# Machine-learning estimates (not simulated directly)

According to ML-r2SCAN+rVV10 with HSE06 band edges, Ba<sub>2</sub>SnO<sub>4</sub>(001) (I4/mmm) on a BaTiO<sub>3</sub>(110) (P4mm) substrate has a valence offset (film less substrate) of 1.09 eV. According to ML-r2SCAN+rVV10 with HSE06 band edges, Li<sub>3</sub>NbO<sub>4</sub>(100) (I-43m) on a PbSe(100) (Fm-3m) substrate, lattice match 2 has a valence offset (film less substrate) of -3.16 eV. According to ML-r2SCAN+rVV10 with HSE06 band edges, KO(111) (Cmce) on a SrS(100) (Fm-3m) substrate has a valence offset (film less substrate) of 0.51 eV. At the ML-r2SCAN+rVV10 with HSE06 band edges level, ScAlCO(01-12) (R-3m) on a BaSnO<sub>3</sub>(100) (Pm-3m) substrate shows a valence offset (film less substrate) of 3.32 eV. At the ML-r2SCAN+rVV10 with HSE06 band edges level, CsPbBr<sub>3</sub>(010) (Pnma) on a GaAs(100) (F-43m) substrate, lattice match 2 shows a valence offset (film less substrate) of -0.56 eV. According to ML-r2SCAN+rVV10 with HSE06 band edges, SrZnF<sub>4</sub>(112) (I4<sub>1</sub>/a) on a CuInSe<sub>2</sub>(101) (I-42d) substrate has a valence offset (film less substrate) of -4.81 eV. According to ML-r2SCAN+rVV10 with HSE06 band edges, ZnS(110) (F-43m) on an InP(110) (F-43m) substrate has a valence offset (film less substrate) of -0.92 eV. At the ML-r2SCAN+rVV10 with HSE06 band edges level, Rh<sub>2</sub>S<sub>3</sub>(100) (Pbcn) on a K<sub>2</sub>HgO<sub>2</sub>(001) (I4/mmm) substrate shows a valence offset (film less substrate) of 0.61 eV. According to ML-r2SCAN+rVV10 with HSE06 band edges, Amm2 BaTiO3(010) on Cmcm Ca3VN3(010) has a valence offset (film less substrate) of -3.03 eV. According to ML-r2SCAN+rVV10 with HSE06 band edges, Na<sub>3</sub>PaF<sub>8</sub>(001) (I4/mmm) on a SiO<sub>2</sub>(01-11) (P3<sub>2</sub>21) substrate, lattice match 2 has a valence offset (film less substrate) of 0.08 eV. At the ML-r2SCAN+rVV10 with HSE06 band edges level, P-4m2 AlGaAs2(001) [zincblende (100)] on Ia-3 In2O3(100) shows a valence offset (film less substrate) of 2.60 eV. At the ML-r2SCAN+rVV10 with HSE06 band edges level, Pmn21 Ag3PS4(100) on I4/mmm Ba3In2O6(001) shows a valence offset (film less substrate) of 0.41 eV. At the ML-r2SCAN+rVV10 with HSE06 band edges level, MoO<sub>3</sub>(100) (Pnma) on a BaTiO<sub>3</sub>(210) (P4mm) substrate shows a valence offset (film less substrate) of -2.35 eV. At the ML-r2SCAN+rVV10 with HSE06 band edges level, Ia-3 Lu2O3(110) on I-42d CuGaS2(101) shows a valence offset (film less substrate) of -2.03 eV. According to ML-r2SCAN+rVV10 with HSE06 band edges, BaHfN<sub>2</sub>(001) (P4/nmm) on a Ca<sub>3</sub>GeO(110) (Imma) substrate has a valence offset (film less substrate) of -1.79 eV. According to ML-r2SCAN+rVV10 with HSE06 band edges, MgCl<sub>2</sub>(0001) (P-3m1) on a BaTe<sub>3</sub>(100) (P-42<sub>1</sub>m) substrate has a valence offset (film less substrate) of -3.46 eV. According to ML-r2SCAN+rVV10 with HSE06 band edges, SrF<sub>2</sub>(110) (Fm-3m) on a MgO<sub>2</sub>H<sub>2</sub>(0001) (P-3m1) substrate has a valence offset (film less substrate) of -2.00 eV. At the ML-r2SCAN+rVV10 with HSE06 band edges level, CsF(110) (Fm-3m) on a BaS(100) (Fm-3m) substrate shows a valence offset (film less substrate) of -3.39 eV. According to ML-r2SCAN+rVV10 with HSE06 band edges, SrN<sub>2</sub>O<sub>6</sub>(111) (Pa-3) on a RbN<sub>3</sub>(001) (I4/mcm) substrate has a valence offset (film less substrate) of -2.80 eV. At the ML-r2SCAN+rVV10 with HSE06 band edges level, InSe(0001) (P6<sub>3</sub>/mmc) on a ZrSiO<sub>4</sub>(100) (I4<sub>1</sub>/amd) substrate shows a valence offset (film less substrate) of 3.31 eV. At the ML-r2SCAN+rVV10 with HSE06 band edges level, MgTi<sub>2</sub>O<sub>5</sub>(001) (Cmcm) on a SnO(001) (P4/nmm) substrate shows a valence offset (film less substrate) of -2.49 eV. According to ML-r2SCAN+rVV10 with HSE06 band edges, ZnO(11-20) (P6<sub>3</sub>mc) on a Ca<sub>3</sub>PN(100) (Pm-3m) substrate has a valence offset (film less substrate) of -2.51 eV. According to ML-r2SCAN+rVV10 with HSE06 band edges, Mg<sub>2</sub>GeO<sub>4</sub>(110) (Fd-3m) on a FeP<sub>2</sub>(001) (Pnnm) substrate, lattice match 2 has a valence offset (film less substrate) of -2.75 eV. At the ML-r2SCAN+rVV10 with HSE06 band edges level, SnF<sub>4</sub>(001) (I4/mmm) on a BaSb<sub>2</sub>O<sub>6</sub>(10-12) (P-31m) substrate shows a valence offset (film less substrate) of -3.12 eV.